Machine-learning estimates, not calculations

[ML-estimated r2SCAN+rVV10] Nb2Se(100)/BAs(110) interface (remark: this method failed a lab check: work of separation): separation work = 1.84 J m-2